Surrogate-model predictions

At the ML-r²SCAN+rVV10 level, a Ti₃Al (10-10)/GeSb₂Te₄ (0001) junction (remark: this method failed a lab check: work of separation) shows a work of separation of 2.11 J/m2.